Surrogate-model predictions

We ran ML-predicted r2SCAN+rVV10 on P-4m2 InGaSb2(100) [zincblende (110)] on R-3m RbNdSe2(10-14) and found that its work of separation is 0.4 J/m². When a WC(11-20)/Ca(111) junction is calculated with ML-predicted r2SCAN+rVV10, the work of separation is 2.6 J/m². When Pm-3m ScAl3(111) on P-6m2 NbN(10-10) is calculated with ML-predicted r2SCAN+rVV10, the work of separation is 2.4 J/m². We ran ML-predicted r2SCAN+rVV10 on P6/mmm ScB2(11-20) on P21212 Pd7Se4(010) and found that its work of separation is 3.9 J/m².